A fitted model's guesses for possibly hypothetical materials (not simulated directly)

| Formula | Symmetry | Case | Method | Result |
|---|---|---|---|---|
| RbNbN$_2$ | Fd$\bar{3}$m | (111)-oriented surface | ML-r²SCAN | valence band maximum below the vacuum level 2.71 eV |
| AgSe$_{13}$Si$_{17}$C | P$\bar{1}$ | - | ML-r²SCAN | unscreened plasma frequency 1.27 eV |